compound  functional  remark  result
a-Ti0.7Nb0.3O2.15–InAs interface  ML-r²SCAN with hybrid band edges  a learned potential made the glass; this method failed a lab check  conduction band offset Ec(Ti0.7Nb0.3O2.15) − Ec(InAs) 1.99 eV
a-TmLaO3–GaN interface  ML-r²SCAN with hybrid band edges  a learned potential made the glass; this method failed a lab check; 4f levels left out  conduction band offset Ec(TmLaO3) − Ec(GaN) 1.61 eV
a-Ge2In2O7–Si interface  ML-r²SCAN with hybrid band edges  a learned potential made the glass; this method failed a lab check  conduction band offset Ec(Ge2In2O7) − Ec(Si) -0.88 eV
a-Dy2Si2O7–GaN interface  ML-r²SCAN with hybrid band edges  a learned potential made the glass; this method failed a lab check; 4f levels left out  conduction band offset Ec(Dy2Si2O7) − Ec(GaN) 2.78 eV